These calculated values have been blurred a little, so none is exact

ferroelectric orthorhombic HfO2, (La_Hf–Zr_Hf) defect complex by approximate HSE06 hybrid DFT → (-1/0) thermodynamic transition level above the valence band edge 0.43 eV